Surrogate-model predictions

1. Tl(0001) on a wurtzite-structured ZnO(11−20) substrate: ML-r²SCAN+rVV10 (remark: this method failed a lab check: a work of adhesion's change between two substrates) work of separation 0.7 J/m²